Surrogate-model predictions

formula & system & functional & migration barrier [eV] \\
\hline
GaAs & diffusion of interstitial cobalt, charge state +3 & ML-estimated r2SCAN & 1.14 \\